# Neural-network predictions for known or invented materials

AlCuH10C3N14 (C2/c, monoclinic), T/K = 300 by ML-r2SCAN → percentage contribution of four-phonon processes to the scattering of heat-carrying phonons 23.3
holmium scandium oxide Ho3ScO6 (Ia-3, cubic), T/K = 300 by ML-r2SCAN → percentage contribution of four-phonon processes to the scattering of heat-carrying phonons 2.32
barium cerium zinc sulfide BaCe2ZnS5 (I4/mcm, tetragonal), T/K = 300 by ML-r2SCAN → percentage contribution of four-phonon processes to the scattering of heat-carrying phonons 10.3
MgZnSe4O12F4 (P2_12_12, orthorhombic), T/K = 300 by ML-r2SCAN+rVV10 → percentage contribution of four-phonon processes to the scattering of heat-carrying phonons 18.8
TaO(PO4) (Pna2_1, orthorhombic), T/K = 300 by ML-r2SCAN → percentage contribution of four-phonon processes to the scattering of heat-carrying phonons 28.5
olivine MnPO4, T/K = 300 by ML-r2SCAN+U → percentage contribution of four-phonon processes to the scattering of heat-carrying phonons 7.6
TaO(VO4) (Pna2_1, orthorhombic), T/K = 300 by ML-r2SCAN → percentage contribution of four-phonon processes to the scattering of heat-carrying phonons 26.5
Na2Tl2B10O17 (C2/c, monoclinic), T/K = 300 by ML-r2SCAN → percentage contribution of four-phonon processes to the scattering of heat-carrying phonons 19.5
Be3Te2S (P3m1, trigonal), T/K = 300 by ML-r2SCAN+rVV10 → percentage contribution of four-phonon processes to the scattering of heat-carrying phonons 5.34
barium lanthanum aluminum selenide Ba2LaAlSe5 (Cmc2_1, orthorhombic), T/K = 300 by ML-r2SCAN+rVV10 → percentage contribution of four-phonon processes to the scattering of heat-carrying phonons 9.3
barium zinc oxide BaZn3O4 (Cm, monoclinic), T/K = 300 by ML-r2SCAN → percentage contribution of four-phonon processes to the scattering of heat-carrying phonons 9.0
Zn3PtO5 (P-1), at 300 K by ML-r2SCAN → percentage contribution of four-phonon processes to the scattering of heat-carrying phonons 8.7
sodium indium oxide Na3InO3 (P-1, triclinic), T/K = 300 by ML-r2SCAN → percentage contribution of four-phonon processes to the scattering of heat-carrying phonons 10.2
tin oxide Sn2O5 (P2_1, monoclinic), T/K = 300 by ML-r2SCAN → percentage contribution of four-phonon processes to the scattering of heat-carrying phonons 4.57
monoclinic fergusonite-type HoNbO4, T/K = 300 by ML-r2SCAN → percentage contribution of four-phonon processes to the scattering of heat-carrying phonons 6.4
tin molybdenum oxide Sn2MoO4 (Pbca, orthorhombic), T/K = 300 by ML-r2SCAN+U → percentage contribution of four-phonon processes to the scattering of heat-carrying phonons 8.5